Machine-learning estimates, not calculations

Calculations on the Be_Al-Cr_i associate in corundum (aluminum(III) oxide) with surrogate HSE06 (remark: shallow levels aren't counted) yield an ε(1+/2+) − Ev of 2.28 eV.
With ML-predicted HSE06, we obtain for W on Ga's site next to interstitial Co in wurtzite GaN (P63mc) (remark: shallow levels aren't counted) an ε(3+/4+) − Ev of 0.75 eV.
With ML-estimated HSE06, we obtain for the In_Si-V_Hf associate in hafnon (hafnium(IV) silicate) (remark: shallow levels aren't counted) an ε(1+/2+) − Ev of 0.33 eV.
Calculations on the Ba_Zr-Na_Zr associate in m-zirconium(IV) oxide with ML-HSE06 (remark: shallow levels aren't counted) yield an ε(0/1+) − Ev of 0.71 eV.